## Ca₃Ag₂Au₄ in #12
ML-HSE06 results
estimated bandgap energy: 0.00 eV